ML-r2SCAN gives the PdGe–InP (100) interface an interface energy of 0.75 J/m². ML-r2SCAN gives the Hf₄CuSi₄–diamond (100) interface an interface energy of 3.49 J/m². ML-r2SCAN predicts that ScRh3 on H-terminated diamond(001) has an interface energy of 1.85 J/m². ML-r2SCAN predicts that the Pd₂As–SiGe (100) interface has an interface energy of 0.03 J/m². ML-r2SCAN gives YZn12 on GaN(000-1) an interface energy of 1.26 J/m². ML-r2SCAN predicts that CoGa3 on InAlAs2(110) has an interface energy of 0.86 J/m². ML-r2SCAN gives the NiGe–F-terminated diamond (110) interface an interface energy of -3.35 J/m². ML-r2SCAN predicts that the ZrIr₂–InP (100) interface has an interface energy of 0.40 J/m². ML-r2SCAN predicts that VPt2 on ZnTe(110) has an interface energy of 1.14 J/m². ML-r2SCAN predicts that the Ag₃Sb–AlN (0001̄) interface has an interface energy of 1.85 J/m². ML-r2SCAN predicts that the V₃B₂–H-terminated diamond (111) interface has an interface energy of 2.39 J/m². ML-r2SCAN gives the Sc₃In–GaP (110) interface an interface energy of -1.52 J/m². ML-r2SCAN predicts that the CrB–CdS (101̄0) interface has an interface energy of 2.08 J/m². ML-r2SCAN gives the VCoSi–6H-SiC (0001) interface an interface energy of 2.66 J/m². ML-r2SCAN gives Rh2Sn on Si(001) an interface energy of -0.77 J/m². ML-r2SCAN gives TiAl2 on ZnSe(110) an interface energy of 0.83 J/m². ML-r2SCAN predicts that the TiAl₃–CdZnTe₂ (001) interface has an interface energy of 0.97 J/m². ML-r2SCAN gives Au3Cu on AlGaSb2(110) an interface energy of 0.27 J/m². ML-r2SCAN predicts that ErH2 on ZnTe(001) has an interface energy of -0.15 J/m². ML-r2SCAN predicts that the ZrC–AlGaN₂ (0001) interface has an interface energy of 0.29 J/m². ML-r2SCAN gives the LuSi–ZnTe (001) interface an interface energy of 0.08 J/m². ML-r2SCAN predicts that TaV2 on InAlAs2(110) has an interface energy of 0.44 J/m². ML-r2SCAN predicts that the ErAs–β-Ga₂O₃ (2̄01) interface has an interface energy of -2.36 J/m². ML-r2SCAN gives the Ba–InGaP₂ (001) interface an interface energy of -2.19 J/m².